Approximate values from a learned model for materials that may not exist:

crystal	space group	case	method	defect formation enthalpy ΔH$_{f}$ [eV]
Ba$_{2}$FeReO$_{6}$	No. 139	$\mathrm{V_{Fe}}^{0}$, Fe-rich	ML-r2SCAN+U	0.59
Sc2AlGaO6	Pnma	neutral Sc vacancy, Sc-rich	ML-r²SCAN	13.86
Bi3GaO6	Cmc21	neutral O vacancy, O-rich	ML-r²SCAN	3.24
AlPaS$_{4}$	No. 141	$\mathrm{V_{S}}^{0}$, S-rich	ML-r2SCAN+rVV10	2.57
YWN$_{2}$	No. 194	$\mathrm{V_{N}}^{0}$, N-rich	ML-r²SCAN	1.45
AlGa4Sb5	R3m	neutral Sb vacancy, Sb-rich	ML-r2SCAN+rVV10	3.05
NaCa$_{3}$GaAs$_{2}$Te$_{2}$	No. 14	$\mathrm{V_{Te}}^{0}$, Te-rich	ML-r2SCAN+rVV10	4.40
Y$_{2}$RuO$_{5}$	No. 87	$\mathrm{V_{O}}^{0}$, O-rich	ML-r²SCAN	3.49
Ca$_{2}$Si$_{5}$N$_{8}$	No. 31	$\mathrm{V_{N}}^{0}$, N-rich	ML-r²SCAN	4.68
TiGeSi	No. 15	$\mathrm{V_{Ge}}^{0}$, Ge-rich	ML-r²SCAN	1.60
SrLa$_{3}$Cu$_{2}$O$_{8}$	No. 38	$\mathrm{V_{O}}^{0}$, O-rich	ML-r²SCAN	1.69
Mg$_{7}$Ir$_{8}$O$_{24}$	No. 146	$\mathrm{V_{O}}^{0}$, O-rich	ML-r²SCAN	2.82
Cs5CBr4	P-1	neutral C vacancy, C-rich	ML-r²SCAN	0.53
Mg$_{3}$Zn$_{2}$Ga	No. 65	$\mathrm{V_{Ga}}^{0}$, Ga-rich	ML-r²SCAN	0.63
Ti2In2GaCo3Ag4	Pc	neutral Co vacancy, Co-rich	ML-r²SCAN	0.53
BaAs$_{2}$V$_{2}$O$_{11}$	No. 166	$\mathrm{v_{O}}^{0}$, O-rich	ML-r²SCAN	2.03